Surrogate-model predictions

Compound, Case, Method, Remark, Transition level for 0/-1 relative to the VBM [eV]
monoclinic HfO2, Na at a site normally held by Hf with C substituting for O as its nearest neighbour, ML-estimated HSE06, shallow levels aren't counted, 3.71